Output of a DFT surrogate for materials that may not exist (not calculations).

Sr2VBN4 in P42/mnm, C on N's site, in the growth that favours it most | ML-r2SCAN with HSE06 band edges (remark: further charges may be stable) | formation energy for EF in the middle of the band gap: 1.55 eV
Bi2NiGeO6 in #146, substitutional gallium impurity at the germanium site | an ML model of the study of a defect (r2SCAN, against HSE06's band edges, with one trapped carrier's self-interaction removed) (remark: further charges may be stable) | defect formation enthalpy at mid-gap EF under the growth conditions most favourable to the defect: -0.41 eV
Ag2InGaTe4 in I-4, Te vacancy, in the growth that favours it most | ML-r2SCAN with HSE06 band edges (remark: further charges may be stable) | formation energy for EF in the middle of the band gap: 1.88 eV
LaNbO4 (lanthanum orthoniobate) in #14, oxygen vacancy, in the growth regime where the defect forms most readily | ML-r2SCAN with HSE06 band edges (remark: further charges may be stable) | formation energy for EF in the middle of the band gap: -1.36 eV
Gd2O2S in P63/mmc, N on O's site, in the growth that favours it most | ML-r2SCAN with HSE06 band edges (remark: further charges may be stable) | formation energy for EF in the middle of the band gap: 0.69 eV
MgCdSe2 in #115, substitutional phosphorus impurity at the selenium site | an ML model of the study of a defect (r2SCAN+rVV10, against HSE06's band edges) (remark: further charges may be stable) | defect formation enthalpy at mid-gap EF under the growth conditions most favourable to the defect: 1.28 eV
MgP2 in #96, beryllium interstitial, in the growth regime where the defect forms most readily | ML-r2SCAN with HSE06 band edges (remark: further charges may be stable) | formation energy for EF in the middle of the band gap: 2.16 eV
NaSbSe2 in #166, sodium vacancy, in the growth regime where the defect forms most readily | ML-r2SCAN with HSE06 band edges (remark: further charges may be stable) | formation energy for EF in the middle of the band gap: -0.14 eV
InAsS3 in Cm, F on S's site, in the growth that favours it most | ML-r2SCAN+rVV10 with HSE06 band edges (remark: further charges may be stable) | formation energy for EF in the middle of the band gap: 0.33 eV
AgCuHgThSe4 in I-4, interstitial H | an ML model of the study of a defect (r2SCAN, against HSE06's band edges) (remark: further charges may be stable) | defect formation enthalpy at mid-gap EF under the growth conditions most favourable to the defect: 1.24 eV
Cu3NbS4 (copper niobium sulfide) in #215, substitutional fluorine impurity at the sulfur site, in the growth regime where the defect forms most readily | ML-r2SCAN with HSE06 band edges (remark: further charges may be stable) | formation energy for EF in the middle of the band gap: 1.81 eV
ZnSiAs2 (zinc silicon diarsenide) in #122, substitutional lithium impurity at the zinc site, in the growth regime where the defect forms most readily | ML-r2SCAN with HSE06 band edges (remark: further charges may be stable) | formation energy for EF in the middle of the band gap: 0.02 eV
ZnSnP2 (zinc tin diphosphide) in #122, substitutional germanium impurity at the phosphorus site, in the growth regime where the defect forms most readily | ML-r2SCAN with HSE06 band edges (remark: further charges may be stable) | formation energy for EF in the middle of the band gap: 0.86 eV
Ag2AuCrS4 in #55, substitutional lithium impurity at the gold site | an ML model of the study of a defect (r2SCAN+rVV10, against HSE06's band edges) (remark: further charges may be stable) | defect formation enthalpy at mid-gap EF under the growth conditions most favourable to the defect: 0.64 eV
Sr3Ta6Si4O26 in #189, hydrogen interstitial, in the growth regime where the defect forms most readily | ML-r2SCAN with HSE06 band edges (remark: further charges may be stable) | formation energy for EF in the middle of the band gap: -0.46 eV
ZnPtBaO4 in #63, oxygen vacancy, in the growth regime where the defect forms most readily | ML-r2SCAN with HSE06 band edges (remark: further charges may be stable) | formation energy for EF in the middle of the band gap: 1.34 eV
CaCo2O4 in Pnma, Nd on Ca's site, in the growth that favours it most | ML-r2SCAN with HSE06 band edges (remark: further charges may be stable) | formation energy for EF in the middle of the band gap: 1.03 eV
AsS2 in P21, Fe on As's site | an ML model of the study of a defect (r2SCAN+rVV10, against HSE06's band edges) (remark: further charges may be stable) | defect formation enthalpy at mid-gap EF under the growth conditions most favourable to the defect: 1.60 eV
TiO2 in Pbca, N on O's site, in the growth that favours it most | ML-r2SCAN with HSE06 band edges (remark: further charges may be stable) | formation energy for EF in the middle of the band gap: 2.13 eV
Ba3Ge7Se2S8 in #13, germanium-on-barium antisite, in the growth regime where the defect forms most readily | ML-r2SCAN+rVV10 with HSE06 band edges (remark: further charges may be stable) | formation energy for EF in the middle of the band gap: 0.62 eV
BaMgBiF in P4/nmm, Cu on Mg's site | an ML model of the study of a defect (r2SCAN+rVV10, against HSE06's band edges) (remark: further charges may be stable) | defect formation enthalpy at mid-gap EF under the growth conditions most favourable to the defect: 0.45 eV
In2Si2O7 in C2/m, Ta on Si's site, in the growth that favours it most | ML-r2SCAN with HSE06 band edges (remark: further charges may be stable) | formation energy for EF in the middle of the band gap: 0.11 eV
LiVWO6 in Cm, O on Li's site, in the growth that favours it most | ML-r2SCAN with HSE06 band edges (remark: further charges may be stable) | formation energy for EF in the middle of the band gap: 1.80 eV
MnBeTe2 in #122, tellurium vacancy, in the growth regime where the defect forms most readily | ML-r2SCAN+rVV10 with HSE06 band edges (remark: further charges may be stable) | formation energy for EF in the middle of the band gap: 3.15 eV